Surrogate-model predictions

ML-r2SCAN+rVV10 run on Mo3Ga (100) grown on BaNbO3 (111) finished: interfacial work of separation = 3.35 J/m²
ML-r2SCAN+rVV10 run on LaNi2 (110) grown on Pd2Ge (10-10) finished: interfacial work of separation = 2.9 J/m²
ML-r2SCAN+rVV10 run on R-3c LaAlO3(01-12) on P63mc MgTe(11-20) finished: interfacial work of separation = 1.47 J/m²
ML-r2SCAN+rVV10 run on Ccce AuSn4(001) on P63/mmc Ti(0001) finished: interfacial work of separation = 2.97 J/m²
ML-r2SCAN+rVV10 run on bismuth metasilicate (100) grown on aluminum phosphide (100) finished: interfacial work of separation = 2.92 J/m²
ML-r2SCAN+rVV10 run on Fm-3m PbS(100) on P-3m1 CaO2H2(0001) finished: interfacial work of separation = 0.33 J/m²
ML-r2SCAN+rVV10 run on beryllium oxide (10-10) grown on BaPdS2 (010) finished: interfacial work of separation = 0.46 J/m²
ML-r2SCAN+rVV10 run on PtSn (10-10) grown on Pt3Ge (211) finished: interfacial work of separation = 2.42 J/m²
ML-r2SCAN+rVV10 run on I4/mcm Hf2Si(001) on I-42d MgGeP2(110) (remark: this method failed a lab check: work of separation) finished: interfacial work of separation = 3.31 J/m²
ML-r2SCAN+rVV10 run on Fm-3m Ir(111) on P63/mmc Hf3Al3C5(0001) finished: interfacial work of separation = 4.55 J/m²
ML-r2SCAN+rVV10 run on Ca(001) on HfO2(101) (tetragonal zirconia structure) (remark: this method failed a lab check: a work of adhesion's change between two substrates) finished: interfacial work of separation = 1.24 J/m²
ML-r2SCAN+rVV10 run on LiTl (100) grown on RbLaO2 (0001) (remark: this method failed a lab check: work of separation) finished: interfacial work of separation = 0.35 J/m²
ML-r2SCAN+rVV10 run on P4/mbm V3B2(201) on P-421c Pd4Se(100) finished: interfacial work of separation = 4.37 J/m²
ML-r2SCAN+rVV10 run on manganese arsenide (10-10) grown on zirconium (0001) finished: interfacial work of separation = 3.05 J/m²
ML-r2SCAN+rVV10 run on CuAl (001) grown on lithium cobalt oxide (10-14) (remark: this method failed a lab check: work of separation) finished: interfacial work of separation = 2.78 J/m²
ML-r2SCAN+rVV10 run on Hf2Te (100) grown on Ti3Ge (110) finished: interfacial work of separation = 2.39 J/m²
ML-r2SCAN+rVV10 run on P63/mmc BN(0001) on Ibam SiS2(100) finished: interfacial work of separation = 0.16 J/m²
ML-r2SCAN+rVV10 run on titanium aluminide (001) grown on calcium hydride chloride (001) (remark: this method failed a lab check: work of separation) finished: interfacial work of separation = 0.53 J/m²
ML-r2SCAN+rVV10 run on I41md TaP(103) on I41/a CaZnF4(112) (remark: this method failed a lab check: work of separation) finished: interfacial work of separation = 0.73 J/m²
ML-r2SCAN+rVV10 run on copper (001) on top of β-silicon nitride-structured silicon nitride (10−10) (remark: this method failed its lab check) finished: interfacial work of separation = 1.96 J/m²
ML-r2SCAN+rVV10 run on Pd2Ge (10-10) grown on tin (101) finished: interfacial work of separation = 2.13 J/m²
ML-r2SCAN+rVV10 run on Ni(001) on Si-ended V3Si(111) (A15 structure) (remark: this method has passed no lab check, and failed one on pairs that react) finished: interfacial work of separation = 4.59 J/m²
ML-r2SCAN+rVV10 run on P42/ncm AuI(001) on Fddd SrN6(001) finished: interfacial work of separation = 0.18 J/m²
ML-r2SCAN+rVV10 run on niobium carbide (100) grown on zirconium dodecaboride (110) finished: interfacial work of separation = 2.83 J/m²